crystal  space group  method  result
Bi2S3  R-3m  ML-r²SCAN  electronic permittivity 11.7
Na2SrRaS2F2  P4mm, tetragonal  ML-HSE06  electronic permittivity 3.33
Ba3Zr2Sb2O10  I4/mmm  ML-HSE06  electronic permittivity 4.83
Rb3Li3Pu2Tl4O12  P31m  ML-HSE06  electronic permittivity 4.29
GaAl6Sr4TeP7  R3m, rhombohedral  ML-r²SCAN  electronic permittivity by r2SCAN 8.6
LiBaPS4  I-4, tetragonal  ML-r²SCAN and r²SCAN+rVV10  electronic permittivity 4.13
Au2Na2P2S6  C2, monoclinic  ML-HSE06  electronic permittivity 5.14
GeAg2SiS4  I222  ML-HSE06  electronic permittivity 6.62
orthorhombic Mo3Al2O12  -  ML-r²SCAN+U and HSE06  electronic permittivity 2.97
Ca6Te5Se  C2/m, monoclinic  ML-HSE06  electronic permittivity 5.65
CdOHF  R3m, rhombohedral  ML-HSE06  electronic permittivity 2.63
Os2BaO6  P-31m, trigonal  ML-r²SCAN and HSE06  electronic permittivity 5.32
BeAg2SiS4  R3, rhombohedral  ML-r²SCANh  electronic permittivity 5.52
AlMg2CuS4  Amm2, orthorhombic  ML-r²SCAN  electronic permittivity by r2SCAN 4.76
AgErBaSe3  C2/m, monoclinic  ML-r²SCAN  electronic permittivity by r2SCAN 6.77
LaBrCl2  P2_1/m, monoclinic  ML-r²SCAN and r²SCAN+rVV10  electronic permittivity 3.83
KNiH9C2O10  P-1, triclinic  ML-HSE06  electronic permittivity 2.34
Bi3Mg6Ba3Sb3P4  I-4m2, tetragonal  ML-HSE06  electronic permittivity 11.3
Ba2OCl2  Ibam, orthorhombic  ML-r²SCAN and r²SCAN+rVV10  electronic permittivity 3.05
RhF3  C2/m, monoclinic  ML-HSE06  electronic permittivity 3.39
InSb7O19  Pmmm, orthorhombic  ML-r²SCAN  electronic permittivity by r2SCAN 4.17
Ac2Ge2O7  P21/c  ML-HSE06  electronic permittivity 3.18
Sn2NiF6  P-3, trigonal  ML-r²SCAN+U and HSE06  electronic permittivity 3.06
LiCrSnS4  Imma  ML-r²SCAN  electronic permittivity by r2SCAN 6.72